Estimated by a model fitted to DFT

With ML-estimated DFT-HSE06, we obtain for a defect pair of a Te vacancy and a Ta atom occupying a Cd lattice site (V(Te)–Ta(Cd)) in zinc blende CdTe (remark: shallow levels aren't counted) a transition level above valence band (+3/+1) of 0.73 eV.